Within ML-r2SCAN meta-GGA, Fe3SnSi2 (P6/mmm) is found to have an imaginary part of the dielectric constant at a wavelength of 633 nm of 19.6.
Fe4Ga2B (I4/mcm) was studied in ML-r2SCAN meta-GGA, where its DOS at the Fermi level equals 0.543 per eV per atom.
The (101) surface of Zr2O (#136) was studied in ML-r2SCAN meta-GGA, where its isotropic part of the surface stress tensor (positive for tension) equals 1.68 N/m.
Within ML-r2SCAN+rVV10 with HSE06 band edges, Hf on Lu's site in Lu2Te3 (Fddd) (remark: further charges may be stable) is found to have a transition level ε(+/0) measured down from the CBM of 0.08 eV.
Y3Ag4SnTe8 (#166) was studied in ML-r2SCAN meta-GGA, where its density ρ equals 6.59 g/cc.
Within ML-r2SCAN+U and HSE06, LiLaP2O7 (#4) is found to have a single-crystal elastic constant C33 of 121 GPa.
Within ML-r2SCAN meta-GGA, ZrCd3 (#194) is found to have an Im ε_inter at ħω = 1.25 eV of 24.0.
AlZrTe2 (#160) was studied in ML-r2SCAN meta-GGA, where its CIE L* equals 65.4.
Fe2PdSe6 (#12) was studied in ML-r2SCAN+rVV10, where its mean imaginary part of the interband dielectric function from 800 to 2500 nm equals 25.0.
Within ML-r2SCAN meta-GGA, Mg12Sc8Ta3Al9Ag11 (#160) is found to have a Poisson ratio of 0.271.
Within ML-r2SCAN meta-GGA, Fe4Ir2GaAs (P-4m2) is found to have a ρλ of 12.1 ×10⁻¹⁶ Ω m².
Within ML-r2SCAN meta-GGA, Sr2In2Er (C2/m) is found to have an Im ε_inter at ħω = 1.5 eV of 19.9.